Approximate values from a learned model.

## Mn1 S3 Zr1 (Cmc2_1, #36), temperature: 300 K
ML-r2SCAN+rVV10 results
isotopically pure κph: 4 W/(m K)